Estimates for ideal, clean interfaces

| Formula | Method | Remark | W_sep [J/m2] |
|---|---|---|---|
| Ce(001) on B-ended HfB2(0001) (aluminium diboride structure) | ML-predicted r2SCAN+rVV10 | this method has passed no lab check, and failed one on pairs that react | 5.06 |
| body-centered tetragonal In(101)/cubic CuI(111)B | ML-predicted r2SCAN+rVV10 | this method failed a lab check: work of separation | 0.48 |
| Sr(001) on MoC(10−11) (tungsten carbide structure) | ML-predicted r2SCAN+rVV10 | this method has passed no lab check, and failed one on pairs that react | 1.79 |
| cubic ZrRu(110)/hexagonal CdSe(10-10) | ML-predicted r2SCAN+rVV10 | this method failed a lab check: work of separation | 1.77 |
| Cmcm TiSi2(010) on Pnma Sr3GeO(010) | ML-predicted r2SCAN+rVV10 | this method failed a lab check: work of separation | 1.53 |
| P6222 NbGe2(0001) on Pm-3m ScRh3(111) | ML-predicted r2SCAN+rVV10 | - | 4.32 |
| half-Heusler ZrCoBi(100)/tetragonal BaTiO3(100) | ML-predicted r2SCAN+rVV10 | - | 1.92 |
| tetragonal Ti5Si4(001)/cubic TaC(100) | ML-predicted r2SCAN+rVV10 | - | 2.47 |
| fcc Ni(100)/tetragonal ZnF2(100) | ML-predicted r2SCAN+rVV10 | this method failed a lab check: work of separation | 1.02 |
| orthorhombic ScGe(010)/MAX-phase V2GaC(10-10) | ML-predicted r2SCAN+rVV10 | - | 1.53 |
| α-Pt2Si(100)/tetragonal Fe2B(101) | ML-predicted r2SCAN+rVV10 | - | 3.55 |
| orthorhombic AgCu2PS4(010)/β-FeSi2(110) | ML-predicted r2SCAN+rVV10 | - | 1.31 |
| rock-salt LiF(100)/trigonal Nd2O2Se(01-11) | ML-predicted r2SCAN+rVV10 | - | 0.61 |
| P3121 AlAsO4(01-12) on P2/c MgWO4(010) | ML-predicted r2SCAN+rVV10 | - | 0.97 |
| P63/mmc RhTe(10-10) on Pm-3m Mg3NF3(100) | ML-predicted r2SCAN+rVV10 | this method failed a lab check: work of separation | 0.33 |
| P6/mmm ThNi2(10-10) on Fm-3m Au(110) | ML-predicted r2SCAN+rVV10 | - | 3.75 |
| hexagonal HfB2(0001)/cubic Ge(110) | ML-predicted r2SCAN+rVV10 | this method failed a lab check: work of separation | 3.64 |
| P63/mmc Ti(10-10) on Pm-3m HoTl(100) | ML-predicted r2SCAN+rVV10 | - | 3.12 |
| tetragonal PbTiO3(100)/orthorhombic Rh2S3(001) | ML-predicted r2SCAN+rVV10 | - | 0.78 |
| P6/mmm BaAg5(0001) on C2/c CaGa4O7(110) | ML-predicted r2SCAN+rVV10 | this method failed a lab check: work of separation | 1.65 |
| monoclinic HfTe3(001)/cubic LaPt2(100) | ML-predicted r2SCAN+rVV10 | - | 1.61 |
| hexagonal Ti(0001)/orthorhombic Pd3Te2(010) | ML-predicted r2SCAN+rVV10 | - | 3.51 |
| pyroxene-type BiGaO3(001)/monoclinic ScAl3N4(010) [wurtzite (11-20)] | ML-predicted r2SCAN+rVV10 | - | 2.29 |
| P6/mmm AlB2(0001) on I4/mcm Co2B(101) | ML-predicted r2SCAN+rVV10 | - | 4.37 |
| P63mc CdS(0001)B on P-3m1 La2O2Se(0001) | ML-predicted r2SCAN+rVV10 | - | 0.85 |
| tetragonal Nb5Ge3(110)/body-centered tetragonal In(101) | ML-predicted r2SCAN+rVV10 | - | 2.37 |
| P63/mmc V2AlC(0001) on Pm-3m LuPd(111) | ML-predicted r2SCAN+rVV10 | - | 3.46 |
| bcc Mo(111)/rhombohedral PdCoO2(0001) | ML-predicted r2SCAN+rVV10 | - | 5.2 |
| cubic FeCo(110)/tetragonal Ag2BaGeS4(110) | ML-predicted r2SCAN+rVV10 | this method failed a lab check: work of separation | 1.7 |
| cubic BeS(110)/tetragonal CaO2(001) | ML-predicted r2SCAN+rVV10 | - | 0.8 |
| cubic Cu3Au(100)/fcc Pd(100) | ML-predicted r2SCAN+rVV10 | - | 3.95 |
| P21/c Pd7Se2(100) on Fm-3m K2Pt(111) | ML-predicted r2SCAN+rVV10 | this method failed a lab check: work of separation | 1.2 |